Estimates for ideal, clean interfaces

| Formula | Functional | Remark | Ideal work of separation [J/m²] |
|---|---|---|---|
| triiron aluminide (100) on a SrNb4O6(001) substrate | ML-r2SCAN+rVV10 | - | 2.78 |
| Fm-3m Ag(110) on P-3m1 Pr2O2S(0001) | ML-r2SCAN+rVV10 | this method failed a lab check: work of separation | 0.79 |
| P63/mmc Co(10-11) on R-3m Ba3P2O8(0001) | ML-r2SCAN+rVV10 | this method failed a lab check: work of separation | 0.41 |
| cobalt distannide (101) on a hexagonal cobalt(10-10) substrate | ML-r2SCAN+rVV10 | - | 2.81 |
| Cmcm Fe3Al2Si4(010) on Pbcn Rh2O3(001) | ML-r2SCAN+rVV10 | this method failed a lab check: work of separation | 4.15 |
| copper(100) on a titanium digermanide (010) substrate | ML-r2SCAN+rVV10 | - | 2.52 |
| gallium antimonide (110) on an indium fluoride (10-14) substrate | ML-r2SCAN+rVV10 | - | 0.96 |
| Im-3m Nb(110) on P63/mmc YCuO2(10-10) | ML-r2SCAN+rVV10 | this method failed a lab check: work of separation | 2.19 |